## Y2Zn2Se5 (No. 31)
ML-HSE06 hybrid DFT results
electronic permittivity: 6.22

## HgV6ON10 (No. 12)
ML-r2SCAN meta-GGA results
electronic permittivity by r2SCAN: 13.1

## LaAgSnSe3 (No. 11)
ML-r2SCAN and r2SCAN+rVV10 results
electronic permittivity: 9.8

## BaMgTe2 (No. 62)
ML-r2SCAN and r2SCAN+rVV10 results
electronic permittivity: 6.24